# Predictions of a model fitted to DFT for known or invented materials (not simulated directly)

Q: What does ML-r2SCAN meta-GGA give for Rh3DySi2 in P6/mmm?
A: The formation energy per atom is -1.1 eV per atom.

Task: estimate the ML-r2SCAN meta-GGA result for KHf20HTe8 in Pm.
Answer: compression modulus 45 GPa

Q: What does ML-r2SCAN+rVV10 give for amorphous Si0.73Al0.27O0.75N0.75 (remark: a learned potential made the glass)?
A: The Young's modulus (Y) is 173 GPa.

Q: What does ML-r2SCAN+rVV10 give for Al3Na2KSi3O12 in P-1?
A: The static k value is 6.0.

Q: What does ML-r2SCAN meta-GGA give for RhSi4As4 in P1?
A: The intraband plasma frequency is 2.8 eV.

Task: estimate the ML-r2SCAN+rVV10 result for LiRbCsPO4 in Pnma.
Answer: mean κ_lat at 300 K with no phonon–isotope scattering (r2SCAN phonon BTE) 0.9 W/mK

Task: estimate the ML model of the study of a defect (r2SCAN, against HSE06's band edges) result for the zinc interstitial in SnS2 in Fd-3m (remark: further charges may be stable).
Answer: defect formation energy at mid-gap under the most favorable growth conditions -0.5 eV

Task: estimate the ML-r2SCAN meta-GGA result for Bi3AlO6 in P21.
Answer: CBM effective mass 0.9 m0

Q: What does ML-r2SCAN+rVV10 with HSE06 band edges give for a Fm-3m BaO(100)/P-3m1 CaMg2N2(0001) junction?
A: The valence band offset ΔEv (positive if lower in the substrate) is -1.7 eV.

Task: estimate the ML-r2SCAN+rVV10 result for a (0 1 0) slab of Al2MgGeP4 in Pmn21.
Answer: ionisation energy 5.7 eV

Q: What does ML-r2SCAN+rVV10 with HSE06 band edges give for Fm-3m Co2MnGa(100)/P-3m1 La2O3(0001) (remark: this method failed a lab check)?
A: The electron barrier height is 1.8 eV.

Task: estimate the ML-r2SCAN meta-GGA result for La2Zn3InGe4 in P-4m2.
Answer: modulus of rigidity 25 GPa